ML-r2SCAN gives amorphous (Al2O3)0.291(ZrO2)0.507(La2O3)0.149(Sc2O3)0.052 (remark: a learned potential made the glass) an ε(0) of 18.1. ML-r2SCAN predicts that amorphous (Al2O3)0.382(HfO2)0.309(ZrO2)0.221(Y2O3)0.088 (remark: a learned potential made the glass) has an ε(0) of 14.4.